{"formula": "IrPt2Zn3", "sg": "P4/mmm", "xc": "ML-DFT-r2SCAN", "plasma frequency [eV]": 6.25}